Machine-learning estimates, not calculations

ML-predicted r²SCAN+rVV10 run on cubic SrPd2(110) deposited on rhombohedral NaRhO2(0001) (remark: this method failed a lab check: work of separation) finished: work of separation W_sep = 1.2 J/m^2
ML-predicted r²SCAN+rVV10 run on Os(0001) on InTaO4(010) (wolframite structure) (remark: this method failed a lab check: a work of adhesion's change between two substrates) finished: work of separation W_sep = 1.86 J/m^2
ML-predicted r²SCAN+rVV10 run on orthorhombic Pd7Se4(100) deposited on tetragonal Ir3Si(001) finished: work of separation W_sep = 3.17 J/m^2
ML-predicted r²SCAN+rVV10 run on Fm-3m Rh(100) on I4/mcm CsN3(100) (remark: this method failed a lab check: work of separation) finished: work of separation W_sep = 0.95 J/m^2
ML-predicted r²SCAN+rVV10 run on P63/mmc Re(10-10) on R-3c Ni3C(01-12) finished: work of separation W_sep = 5.33 J/m^2
ML-predicted r²SCAN+rVV10 run on cubic NiMnSb(111) deposited on CsCl-type YbIn(111) finished: work of separation W_sep = 2.41 J/m^2
ML-predicted r²SCAN+rVV10 run on Y(0001) on a TiSi2(010) (C54 structure) substrate (remark: this method has passed no lab check, and failed one on pairs that react) finished: work of separation W_sep = 3.02 J/m^2
ML-predicted r²SCAN+rVV10 run on P42/mnm TaO2(100) on P213 PtAl(100) finished: work of separation W_sep = 1.59 J/m^2
ML-predicted r²SCAN+rVV10 run on Pnma ZrPtGe(100) on Pnma Bi2S3(100) (remark: this method failed a lab check: work of separation) finished: work of separation W_sep = 2.62 J/m^2
ML-predicted r²SCAN+rVV10 run on Al3Sc(111) on a MgF2(100) (rutile type) substrate (remark: this method failed a lab check: a work of adhesion's change between two substrates) finished: work of separation W_sep = 0.33 J/m^2
ML-predicted r²SCAN+rVV10 run on rhombohedral PtTe(0001) deposited on cubic ZrRh3(100) finished: work of separation W_sep = 2.38 J/m^2
ML-predicted r²SCAN+rVV10 run on bcc Li(111) deposited on hexagonal Sm(0001) finished: work of separation W_sep = 1.33 J/m^2
ML-predicted r²SCAN+rVV10 run on V(110) on a B-terminated TaB2(0001) (aluminium diboride type) substrate (remark: this method has passed no lab check, and failed one on pairs that react) finished: work of separation W_sep = 5.68 J/m^2
ML-predicted r²SCAN+rVV10 run on I4/mmm Gd2BiO2(103) on I4/mcm Zr2Si(101) finished: work of separation W_sep = 2.16 J/m^2
ML-predicted r²SCAN+rVV10 run on La(001) on a ZrC(001) (rock salt type) substrate (remark: this method has passed no lab check, and failed one on pairs that react) finished: work of separation W_sep = 1.98 J/m^2
ML-predicted r²SCAN+rVV10 run on Fm-3m LaS(100) on Fm-3m GdSb(100) finished: work of separation W_sep = 1.28 J/m^2